At the ML-HSE06 + SOC level, the GaAs0.5625Sb0.4375–Al0.25Ga0.75As0.5625Sb0.4375 heterointerface on ZnS0.3125Se0.6875(001) (remark: this method failed a lab check) shows a CBM of Al0.25Ga0.75As0.5625Sb0.4375 relative to GaAs0.5625Sb0.4375 of 0.07 eV.